Machine-learning estimates, not calculations

| Formula | Theory | Remark | Work of separation [J/m²] |
|---|---|---|---|
| Sr₂Ru₃O₁₀(101̄) on top of FePd(001) | surrogate r2SCAN+rVV10 | - | 5.11 |
| Im-3m Fe(110) on Fm-3m PbF2(110) | surrogate r2SCAN+rVV10 | this method failed a lab check: work of separation | 0.99 |
| Pm-3m ThTe(110) on I-42m Cu2ZnGeS4(110) | surrogate r2SCAN+rVV10 | this method failed a lab check: work of separation | 1.26 |
| BaTe(100) on top of PtO₂(110) | surrogate r2SCAN+rVV10 | - | 1.56 |